Surrogate-model predictions

Compound	Theory	Remark	Work of separation [J m⁻²]
trigonal Sb$_2$Te (0001)/TaN (11-20) [P-6m2] interface	ML-predicted r2SCAN+rVV10	-	1.82
cubic NiSi$_2$ (111)/hexagonal Pt$_2$B (0001) interface	ML-predicted r2SCAN+rVV10	-	3.42
P-3m1 Co2AlSi2(0001) on R-3m Bi2Te3(0001)	ML-predicted r2SCAN+rVV10	this method failed a lab check: work of separation	0.45
cubic Pb (111)/hexagonal TaB$_2$ (10-11) interface	ML-predicted r2SCAN+rVV10	-	1.4